Surrogate-model predictions

Task: estimate the surrogate HSE06 result for a complex of Sc on the Hf sublattice and interstitial Be at nearest-neighbour separation in HfO2 (Pca21).
Answer: binding energy of the pair in charge state -1 0.19 eV